Cs5AlIn4Sn2P9 [I222] by ML-r2SCAN+rVV10 -> shear modulus G 16 GPa
Rb2SrS2(0001) surface [P-3m1, #164] by ML-r2SCAN meta-GGA -> VBM depth below vacuum 1.9 eV
Co3Pd4Be5 [P4/mmm, #123], neutral V_Be center, Be-rich limit by ML-r2SCAN meta-GGA -> formation energy E_f 1.7 eV
Na2Ce2MgTe4Se [C2/c, #15] by ML-r2SCAN+rVV10 -> predicted band gap 0.8 eV